Estimated by a model fitted to DFT

* β-Ga2O3, Sr atom occupying a Ga lattice site next to a S atom occupying an O lattice site (SrGa–SO): ML-HSE06 hybrid DFT binding energy (positive if they attract) (between neutral defects) 0.8 eV
* zincblende SiGe, Se atom occupying a Ge lattice site next to a Sb atom occupying a Ge lattice site (SeGe–SbGe), alloy in an ordered configuration: surrogate HSE06 hybrid DFT binding energy (positive if they attract) (Sb_Ge(+1) + Se_Ge(+1) → Sb_Ge–Se_Ge(+2)) -0.19 eV
* zincblende ZnSe (#216), interstitial O atom next to a W atom occupying a Zn lattice site (O(i)–W(Zn)): ML-estimated HSE06 hybrid DFT binding energy (positive if they attract) (between neutral defects) 0.32 eV
* β-Si3N4 (P63/m), C on Si's site next to interstitial Mn: surrogate HSE06 hybrid DFT binding energy (positive if they attract) (Fermi level at the valence band's top) 1.03 eV
* 2H-MoS2, Ga atom occupying a S lattice site next to a F atom occupying a S lattice site (GaS–FS): ML-estimated HSE06 hybrid DFT binding energy (positive if they attract) (between neutral defects) 0.72 eV
* Si2N2O (Cmc21), Ag on Si's site next to S on N's site: ML-predicted HSE06 hybrid DFT binding energy (positive if they attract) (between neutral defects) 6.1 eV
* C (Fd-3m), interstitial Cu next to interstitial Fe: estimated HSE06 hybrid DFT binding energy (positive if they attract) (Cu_i(-1) + Fe_i(0) → Cu_i–Fe_i(-1)) 1.94 eV
* fluorite CeO2, interstitial Co atom next to a Zn atom occupying a Ce lattice site (Co(i)–Zn(Ce)): ML-predicted HSE06 hybrid DFT binding energy (positive if they attract) (Zn_Ce(-1) + Co_i(+3) → Zn_Ce–Co_i(+2)) 2.06 eV
* rutile TiO2 (P42/mnm), B on Ti's site next to Ga on Ti's site: ML-predicted HSE06 hybrid DFT binding energy (positive if they attract) (between neutral defects) 0.68 eV
* diamond cubic Si, Pd at a substitutional site next to Pd at a substitutional site (PdSi–PdSi): ML-HSE06 hybrid DFT binding energy (positive if they attract) (Pd_Si(-1) + Pd_Si(0) → Pd_Si–Pd_Si(-1)) 1.25 eV
* indium gallium zinc oxide (InGaZnO4) (#10), Sn atom occupying a Zn lattice site next to a Si atom occupying a Ga lattice site (SnZn–SiGa), alloy in an ordered configuration: ML-estimated HSE06 hybrid DFT binding energy (positive if they attract) (Si_Ga(+1) + Sn_Zn(+1) + e⁻ → Si_Ga–Sn_Zn(+1)) -0.17 eV
* cubic ZnS, Zn vacancy next to a Fe atom occupying a Zn lattice site (VZn–FeZn): estimated HSE06 hybrid DFT binding energy (positive if they attract) (Fermi level at the valence band's top) 0.17 eV